Surrogate-model predictions

P63/mmc WB2(10-12) on P63/mmc Ti(0001) by estimated r²SCAN+rVV10 => work of interfacial separation 6 J m⁻²
P42/nmc Nb4O5(101) on C2/m NbSb2(001) by estimated r²SCAN+rVV10 => work of interfacial separation 2.3 J m⁻²
SrAg₅ (0001) on top of Na (110) by estimated r²SCAN+rVV10 => work of interfacial separation 1.1 J m⁻²
PtCoO₂ (112̄0) (delafossite structure) covered by Pb (001) by estimated r²SCAN+rVV10 (remark: this method has passed no lab check, and failed one on pairs that react) => work of separation (WoS) 1.6 J m⁻²
HfSi₂ (010) on top of ZnSiAs₂ (100) by estimated r²SCAN+rVV10 (remark: this method failed a lab check: work of separation) => work of interfacial separation 1.8 J m⁻²
LaScO₃ (100) on top of InGaO₃ (0001) by estimated r²SCAN+rVV10 => work of interfacial separation 1.8 J m⁻²
I41/amd WB(112) on Fm-3m Al(111) by estimated r²SCAN+rVV10 => work of interfacial separation 3 J m⁻²
NbIr (101) on top of ZrSi₂ (010) by estimated r²SCAN+rVV10 => work of interfacial separation 4.6 J m⁻²
BeTe (110) on top of cubic PbTiO₃ (100) by estimated r²SCAN+rVV10 => work of interfacial separation 0.7 J m⁻²
hexagonal C (0001) on top of Ni₃Sn₄ (100) by estimated r²SCAN+rVV10 => work of interfacial separation 0.8 J m⁻²
Re(0001) on Nb2O5(111) (B-type pentoxide structure) by estimated r²SCAN+rVV10 (remark: this method failed a lab check: a work of adhesion's change between two substrates) => work of separation (WoS) 1.6 J m⁻²
Ir (110) on top of PrH₂ (110) by estimated r²SCAN+rVV10 => work of interfacial separation 4.1 J m⁻²
MgO (110) (rock salt structure) covered by Sb (0001) by estimated r²SCAN+rVV10 (remark: this method failed a lab check: a work of adhesion's change between two substrates) => work of separation (WoS) 0.5 J m⁻²
LaRh (010) on top of Ni₃P (110) by estimated r²SCAN+rVV10 => work of interfacial separation 2.4 J m⁻²